README: all listed values are machine-learned estimates of what the stated method would give and should not be cited as calculations or measurements. Some random noise has been added.

Checked the ML-predicted HSE06 association energy (energy released on pairing) for neutral pair from neutral constituents for La on C's site next to P on C's site in C (Fd-3m) and got 1.6 eV.
We consider interstitial Cu placed at the Ir (fcc)-on-Si(001) interface (remark: an idealized interface), for which the ML-predicted r2SCAN interface segregation energy is about -2.1 eV.
The cumulative binding energy that ML-predicted HSE06 assigns to a cluster of four C substituted next to a vacancy in diamond cubic Si (Fd-3m) (remark: all defects neutral) is about 2.1 eV.
The entry for the carbon–tungsten complex (C_i–W_In) in zincblende indium phosphide records the ML-predicted HSE06 pairing energy (energy released on pairing) for neutral defects as 2.80 eV.
The ML-predicted HSE06 number for the binding energy (positive if they attract) (between neutral defects) of Bi on S's site next to Ta on Mo's site in 2H-MoS2 (P63/mmc) is 0.24 eV.
In ML-predicted HSE06, the complex binding energy (positive if bound) for neutral pair from neutral constituents associated with Be on Ga's site next to O on P's site in zinc-blende GaP (F-43m) is 1.9 eV.
Density functional theory with ML-predicted r2SCAN puts the segregation energy (final minus initial energy as the dopant leaves the semiconductor interior for the best interface site) for an extra Ni atom between lattice sites at an interface site in the ZrSi/Si(110) stack (remark: an idealized interface) at -1.71 eV.
For Ta(110)/C-terminated Ti$_3$AlC(111) with 9.5 atoms of P per square nanometre between film and substrate (remark: this method has passed no lab check, and failed one on pairs that react), the relaxed work of separation (cost per unit area of detaching the film, with the impurity on the more favourable face) at the ML-predicted r²SCAN+rVV10 level of theory is about 3.3 J/m^2.
For the best-site segregation energy (interface minus semiconductor interior) of the PtAl$_2$/Ge(001) interface with an interstitial Ta atom (remark: an idealized interface), ML-predicted r2SCAN yields -3.61 eV.
Checked the ML-predicted HSE06 complex binding energy (neutral pair from neutral constituents, energy released on pairing) for Re on Si's site next to Sn on N's site in Si2N2O (Cmc21) and got 3.9 eV.
For interstitial Al where Gd$_5$Si$_3$ meets Si(111) (remark: an idealized interface), the interfacial dopant segregation energy at the ML-predicted r2SCAN level of theory is -3.11 eV.
Going by ML-predicted HSE06, the association energy (neutral pair from neutral constituents, > 0 is attractive) for a C interstitial defect adjacent to a Li interstitial defect in diamond cubic Si (Fd-3m) should be 1.3 eV.
